{"formula": "germanium monosulfide monolayer on a palladium (100) electrode", "xc": "ML-r²SCAN+rVV10", "unrelaxed W_sep [J m-2]": 2.96}
{"formula": "amorphous Hf83In17 oxide", "xc": "ML-r²SCAN+rVV10", "remark": "a learned potential made the glass", "modulus of elasticity [GPa]": 143}
{"formula": "Ba₂CaCo₃O₆", "sg": "No. 69", "case": "neutral Va_O center, O-rich conditions", "xc": "ML-r2SCAN meta-GGA", "formation energy [eV]": 4.32}
{"formula": "barium titanate/KNbₓSb₁₋ₓO₃ (x = 0.75) heterojunction, (001) orientation, at the in-plane lattice constant of KTa₀.₅Sb₀.₅O₃", "xc": "an ML model of a dielectric-dependent hybrid + spin-orbit coupling", "remark": "this method failed a lab check", "conduction band offset ΔE_c (positive if lower in the first layer) [eV]": -0.39}